Surrogate-model predictions

ML-r²SCAN+rVV10 predicts that a Sb(0001) (R-3m)/Ga₂O₃(0001) (R-3c) stack (remark: this method failed a lab check: work of separation) has a work of separation per unit area of 0.47 J m-2.
ML-r²SCAN+rVV10 predicts that Pm-3m CoGa(111) on R-3m KPrTe2(0001) (remark: this method failed a lab check: work of separation) has a work of separation per unit area of 0.58 J m-2.
ML-r²SCAN+rVV10 predicts that a NbTe₂(20-1) (C2/m)/LaCu₂(0001) (P6/mmm) stack has a work of separation per unit area of 1.67 J m-2.
ML-r²SCAN+rVV10 predicts that a BaNbO₃(110) (Pm-3m)/YSb(100) (Fm-3m) stack has a work of separation per unit area of 0.9 J m-2.
ML-r²SCAN+rVV10 predicts that P6/mmm ThNi2(0001) on P-3m1 Mg3Sb2(10-11) (remark: this method failed a lab check: work of separation) has a work of separation per unit area of 2 J m-2.
ML-r²SCAN+rVV10 predicts that a Ni₃Sn₄(100) (C2/m)/AlTi₄N₃(0001) (P6₃/mmc) stack has a work of separation per unit area of 4.02 J m-2.
ML-r²SCAN+rVV10 predicts that an InNbO₄(110) (P2/c)/Ca₂Si(011) (Pnma) stack has a work of separation per unit area of 2.22 J m-2.
ML-r²SCAN+rVV10 gives a WSi₂(110) (I4/mmm)/Gd₂BiO₂(103) (I4/mmm) stack a work of separation per unit area of 1.84 J m-2.
ML-r²SCAN+rVV10 predicts that a CaMg₂N₂(0001) (P-3m1)/Mg₃Sb₂(0001) (P-3m1) stack has a work of separation per unit area of 1.06 J m-2.
ML-r²SCAN+rVV10 predicts that a Ba₂ZrS₄(001) (I4/mmm)/PbTe(100) (Fm-3m) stack has a work of separation per unit area of 0.5 J m-2.
ML-r²SCAN+rVV10 predicts that a CuInO₂(01-12) (R-3m)/GaN(10-10) (P6₃mc) stack has a work of separation per unit area of 1.45 J m-2.
ML-r²SCAN+rVV10 gives a TiRu(111) (Pm-3m)/NbN(10-11) (P-6m2) stack a work of separation per unit area of 4.39 J m-2.
ML-r²SCAN+rVV10 gives P-6m2 TaN(10-11) on Fd-3m MgAl2O4(110) (remark: this method failed a lab check: work of separation) a work of separation per unit area of 2.68 J m-2.
ML-r²SCAN+rVV10 predicts that Bi(0001)/TiSi₂(001) (C54 type) (remark: this method has passed no lab check, and failed one on pairs that react) has an interface separation energy of 1.01 J m-2.
ML-r²SCAN+rVV10 gives Sc(0001)/orthorhombic perovskite-structured YAlO₃(001) (remark: this method failed a lab check: a work of adhesion's change between two substrates) an interface separation energy of 2.52 J m-2.
ML-r²SCAN+rVV10 predicts that a CaZrO₃(100) (Pnma)/KMgH₃(110) (Pm-3m) stack has a work of separation per unit area of 2.01 J m-2.